Properties predicted by machine learning for known or invented materials (not first-principles results)

With ML-HSE06 hybrid DFT, we obtain for glassy Si0.81Mg0.19Ox (remark: a learned potential made the glass) a predicted bandgap with tail states of 5.7 eV.
With ML-HSE06 hybrid DFT, we obtain for glassy silicon aluminum oxynitride (Si0.73Al0.27O1.012N0.569) (remark: a learned potential made the glass) a predicted bandgap with tail states of 4.7 eV.
With ML-r2SCAN meta-GGA, we obtain for amorphous Si61Al39 oxynitride with 17% N (remark: a learned potential made the glass) a predicted bandgap with tail states of 3.9 eV.
With ML-HSE06 hybrid DFT, we obtain for glassy silicon tantalum aluminum oxynitride (Si0.52Ta0.44Al0.04O1.314N0.59) (remark: a learned potential made the glass) a predicted bandgap with tail states of 3.4 eV.